Values estimated by a neural network for materials that may not exist (not first-principles results)

ML-r2SCAN gives Sc3Zn2Ge4 (C2/m) a bandwidth of hyperbolic dispersion of 0.000 eV.